# Estimates from a network trained on simulations for real and hypothetical materials

[ML-DFT-r2SCAN] rhombohedral HgIn4P4S in R3m: clamped-ion permittivity ε∞ computed with the r2SCAN functional = 10